Estimated by a model fitted to DFT

According to surrogate r2SCAN, the +1 state of the N_O–V_O complex in HfO2 (monoclinic) has a migration energy of 2.27 eV.
According to ML-predicted HSE06, the In_Ga-C_i pair in wurtzite GaN (remark: shallow levels aren't counted) has a ε(0/-1) above the valence band maximum of 2.95 eV.
At the ML-estimated r2SCAN level, Ta migration by the vacancy mechanism in SiC (space group F-43m) (3C, on C's site, paired with a vacancy of C, charge 0) shows a migration energy of 5.3 eV.
At the ML-predicted HSE06 level, the P_O-V_Al complex in corundum (Al2O3) shows a binding energy with pair and constituents neutral of 6.83 eV.
At the ML-predicted HSE06 level, Mg on Zr's site next to a vacancy of Zr in monoclinic ZrO2 (space group P21/c) (remark: shallow levels aren't counted) shows a position of the -2/-4 level above the VBM of 2.23 eV.